ML-r2SCAN+rVV10 gives Ag and Ga on each other's sites in Ag13Ga5 in Pm (charge: 0) a formation energy of a close antisite pair of -0.1 eV.

ML-r²SCAN predicts that a pair of Lu_Ba and Ba_Lu antisite defects in NpLuBa$_2$O$_6$ in Fm$\bar{3}$m (charge: 0) has a formation energy of a close antisite pair of 3.8 eV.

ML-r²SCAN gives a pair of La_Nb and Nb_La antisite defects in NbLaO$_4$ in P2/c (charge: 0) a formation energy of a close antisite pair of 3.2 eV.

ML-r²SCAN predicts that Al and Ti on each other's sites in Ti3Al2O in P4132 (charge: 0) has a formation energy of a close antisite pair of 2.3 eV.

ML-r²SCAN gives a pair of Ba_Pt and Pt_Ba antisite defects in MgCu2-type Pt$_2$Ba (charge: 0) a formation energy of a close antisite pair of 4.5 eV.

ML-r²SCAN predicts that a pair of Mo_Be and Be_Mo antisite defects in MoBe$_3$N$_4$ in Pmn2$_1$ (charge: 0) has a formation energy of a close antisite pair of 4.3 eV.

ML-r²SCAN gives Ir and Na on each other's sites in Na9Ir8O24 in R-3 (charge: 0) a formation energy of a close antisite pair of 2.8 eV.

ML-r²SCAN predicts that a pair of B_As and As_B antisite defects in B$_6$As in R$\bar{3}$m (charge: 0) has a formation energy of a close antisite pair of 2.7 eV.

ML-r²SCAN gives Ge and Nb on each other's sites in Nb2Ge3 in Pnma (charge: 0) a formation energy of a close antisite pair of 3.4 eV.

ML-r2SCAN+rVV10 predicts that a pair of Mg_Ge and Ge_Mg antisite defects in Mg$_2$Ge$_2$As$_3$P in C2 (charge: 0) has a formation energy of a close antisite pair of 1.5 eV.

ML-r2SCAN+rVV10 predicts that Si and Sb on each other's sites in SiSb7Se12 in C2/m (charge: 0) has a formation energy of a close antisite pair of 0.9 eV.

ML-r²SCAN gives Ag and Hg on each other's sites in Ag2HgSiSeS3 in Cm (charge: 0) a formation energy of a close antisite pair of 0.1 eV.

ML-r²SCAN gives a pair of Eu_Mg and Mg_Eu antisite defects in MgEuSi in Pnma (charge: 0) a formation energy of a close antisite pair of 1.4 eV.

ML-r²SCAN gives Co and Fe on each other's sites in Fe4Co5 in I4/mmm (charge: 0) a formation energy of a close antisite pair of 0.1 eV.

ML-r²SCAN predicts that a pair of As_Th and Th_As antisite defects in ThSnAs$_2$Pt$_2$ in Cmcm (charge: 0) has a formation energy of a close antisite pair of 3.3 eV.

ML-r²SCAN predicts that La and Ga on each other's sites in La5Ag2Ga2 in Cmce (charge: 0) has a formation energy of a close antisite pair of 1.7 eV.